Surrogate-model predictions

{"compound": "germanium-I", "system": "substitutional In adjacent to an interstitial vanadium atom", "method": "surrogate HSE", "binding energy (positive if they attract) (In_Ge(-1) + vanadium_i(+2) → In_Ge–vanadium_i(+1)) [eV]": 0.81}
{"compound": "4H-silicon carbide", "system": "Coᵢ migration, q=+1", "method": "ML-estimated r²SCAN", "migration barrier [eV]": 2.22}
{"compound": "monoclinic gallium oxide", "system": "substitutional P on the Ga site adjacent to substitutional P on the O site", "method": "ML-HSE", "binding energy (positive if they attract) (Fermi level at mid-gap) [eV]": 0.82}
{"compound": "o-hafnium oxide", "space_group": "Pca2₁", "system": "substitutional C on the O site adjacent to an interstitial F atom", "method": "ML-predicted HSE", "binding energy (positive if they attract) (C_O(+4) + F_i(-1) → C_O–F_i(+3)) [eV]": 2.19}
{"compound": "ZB gallium arsenide", "system": "substitutional Hf on the Ga site adjacent to the As vacancy", "method": "ML-predicted HSE", "binding energy (positive if they attract) (Hf_Ga(+1) + v_As(-1) → Hf_Ga–v_As(0)) [eV]": 0.85}
{"compound": "Si2N2O", "space_group": "Cmc21", "system": "C on N's site next to Te on N's site", "method": "ML-HSE", "binding energy (positive if they attract) (C_N(0) + Te_N(+1) → C_N–Te_N(+1)) [eV]": 0.44}
{"compound": "ZnO", "space_group": "P63mc", "system": "Mo migration by the interstitial mechanism, wurtzite, charge +3", "method": "ML-estimated r²SCAN", "migration barrier [eV]": 1.15}
{"compound": "cubic scandium oxide", "system": "substitutional Mg on the Sc site adjacent to the Sc vacancy", "method": "surrogate HSE", "binding energy (positive if they attract) (Mg_Sc(-1) + v_Sc(+1) → Mg_Sc–v_Sc(0)) [eV]": 0.87}